Machine-learning estimates, not calculations

| Crystal | Theory | Remark | Work of separation [J/m²] |
|---|---|---|---|
| Pt(001)/HfSi2(111) interface | ML-estimated r²SCAN+rVV10 | this method has passed no lab check, and failed one on pairs that react | 4.69 |
| RuAl(110) [Pm-3m]/CrO2(110) [P42/mnm] stack | ML-estimated r²SCAN+rVV10 | - | 2.35 |
| Im-3m Na(110) on Cmcm Fe3Al2Si4(010) | ML-estimated r²SCAN+rVV10 | - | 1.44 |
| NbB2(10-11) [P6/mmm]/AlSb(111)B [F-43m] stack | ML-estimated r²SCAN+rVV10 | this method failed a lab check: work of separation | 1.25 |
| Co2B(101) [I4/mcm]/AuZn(100) [Pm-3m] stack | ML-estimated r²SCAN+rVV10 | - | 3.5 |
| PrPt2(111) [Fd-3m]/TiN(100) [Fm-3m] stack | ML-estimated r²SCAN+rVV10 | - | 1.85 |
| Pt(111) on TiSi2(111) (C54 structure) | ML-estimated r²SCAN+rVV10 | this method has passed no lab check, and failed one on pairs that react | 4.09 |
| BaAg5(0001) [P6/mmm]/Bi(0001) [R-3m] stack | ML-estimated r²SCAN+rVV10 | - | 0.87 |
| HfW2(100) [Fd-3m]/Tl(10-10) [P63/mmc] stack | ML-estimated r²SCAN+rVV10 | - | 2.59 |
| Ir(111) [Fm-3m]/WSi2(001) [I4/mmm] stack | ML-estimated r²SCAN+rVV10 | - | 4.77 |
| GdSb(100) [Fm-3m]/Cu(100) [Fm-3m] stack | ML-estimated r²SCAN+rVV10 | - | 1.87 |
| LiPb(10-11) [R-3m]/AgCuS(010) [Cmcm] stack | ML-estimated r²SCAN+rVV10 | this method failed a lab check: work of separation | 1.3 |